Surrogate-model predictions

A pair made of the carbon self-interstitial and a substitutional strontium impurity at the carbon site (C(i)–Sr(C)) in 4H-carborundum (space group P6_3mc, no. 186) was studied in ML-HSE (remark: shallow levels aren't counted), where its (3+/2+) CTL above the VBM equals 0.31 eV.
A pair made of interstitial cobalt and a substitutional aluminum impurity at the hafnium site (Co(i)–Al(Hf)) in m-hafnium(IV) oxide was studied in ML-HSE (remark: shallow levels aren't counted), where its (1-/2-) CTL above the VBM equals 5.36 eV.
A pair made of a substitutional zinc impurity at the tin site and a substitutional scandium impurity at the tin site (Zn(Sn)–Sc(Sn)) in cassiterite (tin(IV) oxide) was studied in estimated HSE (remark: shallow levels aren't counted), where its acceptor ionization energy (0/1-) equals 1.14 eV.
Within ML-estimated HSE, a pair made of interstitial sodium and fluorine on a lattice site (Na(i)–F(Si)) in diamond cubic elemental silicon (space group Fd-3m, no. 227) (remark: shallow levels aren't counted) is found to have a (1+/0) CTL above the VBM of 0.5 eV.
Within surrogate HSE, a pair made of a substitutional tellurium impurity at the oxygen site and a substitutional fluorine impurity at the oxygen site (Te(O)–F(O)) in rutile titanium(IV) oxide (remark: shallow levels aren't counted) is found to have a (1+/0) CTL above the VBM of 3.11 eV.
Na on Ga's site next to interstitial Cl in zinc-blende GaP (space group F-43m) was studied in estimated HSE (remark: shallow levels aren't counted), where its (1-/2-) CTL above the VBM equals 1.84 eV.
Within ML-predicted HSE, As on O's site next to Br on O's site in hexagonal La2O3 (space group P-3m1) (remark: shallow levels aren't counted) is found to have a (0/2-) CTL above the VBM of 4.73 eV.
Within ML-estimated HSE, a pair made of interstitial hydrogen and a substitutional scandium impurity at the calcium site (H(i)–Sc(Ca)) in calcium difluoride (CaF2) (space group Fm-3m, no. 225) (remark: shallow levels aren't counted) is found to have a (2+/0) CTL above the VBM of 5.18 eV.
B on Zn's site next to S on Se's site in zinc-blende ZnSe (space group F-43m) was studied in surrogate HSE (remark: shallow levels aren't counted), where its (1+/1-) CTL above the VBM equals 2.35 eV.
A pair made of the indium vacancy and a substitutional zinc impurity at the indium site (V(In)–Zn(In)) in c-diindium trioxide was studied in surrogate HSE (remark: shallow levels aren't counted), where its (2+/1+) CTL above the VBM equals 0.48 eV.
A pair made of interstitial manganese and a substitutional selenium impurity at the oxygen site (Mn(i)–Se(O)) in α-aluminum(III) oxide was studied in ML-HSE (remark: shallow levels aren't counted), where its (6+/5+) CTL above the VBM equals 0.04 eV.
Nb on Zn's site next to interstitial N in wurtzite ZnO (space group P63mc) was studied in estimated HSE (remark: shallow levels aren't counted), where its (3+/2+) CTL above the VBM equals 0.08 eV.
Within ML-estimated HSE, a vacancy of N next to interstitial Cl in h-BN (space group P63/mmc) (remark: shallow levels aren't counted) is found to have a (1-/2-) CTL above the VBM of 5.32 eV.
A pair made of a substitutional silicon impurity at the tellurium site and a substitutional germanium impurity at the zinc site (Si(Te)–Ge(Zn)) in zinc telluride (ZnTe) (space group F-43m, no. 216) was studied in ML-HSE (remark: shallow levels aren't counted), where its (0/2-) CTL above the VBM equals 1.61 eV.
Within ML-estimated HSE, C on N's site next to Zn on Al's site in wurtzite AlN (space group P63mc) (remark: shallow levels aren't counted) is found to have a (4+/3+) CTL above the VBM of 0.85 eV.
A pair made of interstitial carbon and a substitutional tellurium impurity at the arsenic site (C(i)–Te(As)) in zinc-blende gallium monoarsenide (space group F-43m, no. 216) was studied in estimated HSE (remark: shallow levels aren't counted), where its (1+/0) CTL above the VBM equals 0.73 eV.
Within estimated HSE, a pair made of interstitial hydrogen and interstitial carbon (H(i)–C(i)) in rutile germanium(IV) oxide (space group P4_2/mnm, no. 136) (remark: shallow levels aren't counted) is found to have a (1+/1-) CTL above the VBM of 3.67 eV.
A pair made of interstitial manganese and a substitutional scandium impurity at the boron site (Mn(i)–Sc(B)) in cubic boron monoarsenide was studied in surrogate HSE (remark: shallow levels aren't counted), where its (1+/0) CTL above the VBM equals 1.32 eV.
Within ML-estimated HSE, Fe on Ga's site next to Hf on Ga's site in beta-Ga2O3 (space group C2/m) (remark: shallow levels aren't counted) is found to have a (1+/0) CTL above the VBM of 3.24 eV.